compound & space group & functional & result \\
\hline
hafnium titanium tin nitride (Hf$_{4}$Ti$_{14}$Sn$_{3}$N$_{15}$) & Cm, No. 8 & ML-r2SCAN meta-GGA & K/μ 1.76 \\
indium phosphate (InPO$_{4}$) & P2$_{1}$/c, No. 14 & ML-r2SCAN meta-GGA & sum of infrared (IR) band intensities 4485 km/mol \\
C$_{11}$H$_{11}$CdNS$_{5}$ & P-1, No. 2 & ML-r2SCAN+rVV10 shifted to the HSE06 gap & estimated excess of the optical onset over the energy gap 0.059 eV \\
Ba$_{4}$SrCaAg$_{3}$Te$_{4}$ & P4/mmm, No. 123 & ML-r2SCAN+rVV10 & total DOS at the Fermi energy 0.240 per eV per atom \\